## HfNiGa4 (space group Cmcm, #63)
ML-r²SCAN results
interband ε2 (3 eV): 21.7

## PrRh2As2 (space group I4/mmm, #139)
ML-r²SCAN results
interband ε2 (3 eV): 11.3

## Pd3Ge2 (space group C2/c, #15)
ML-r²SCAN results
interband ε2 (3 eV): 11.6

## La4Si8Bi6Rh5 (space group P4/mmm)
ML-r²SCAN results
interband ε2 (3 eV): 15.9

## Al3Au2Ga (space group P-3m1)
ML-r²SCAN results
interband ε2 (3 eV): 15.4

## Y4InC2Sb (space group P2/m, #10)
ML-r²SCAN results
interband ε2 (3 eV): 8.1

## AgGe8PdRh4 (space group R-3m)
ML-r²SCAN results
interband ε2 (3 eV): 14.4

## Ca4GaSi3Ag3Pt9 (space group Pmm2)
ML-r²SCAN results
interband ε2 (3 eV): 9.6

## Y2MgNb12Sn3C6 (space group P-6m2, #187)
ML-r²SCAN results
interband ε2 (3 eV): 15.2

## Ca4Al3Au (space group Pmm2, #25)
ML-r²SCAN results
interband ε2 (3 eV): 5.61

## Ca2Ni4Ge3P (space group P4mm)
ML-r²SCAN results
interband ε2 (3 eV): 10.1

## Nb6PtGa5 (space group Cmmm)
ML-r²SCAN results
interband ε2 (3 eV): 16.9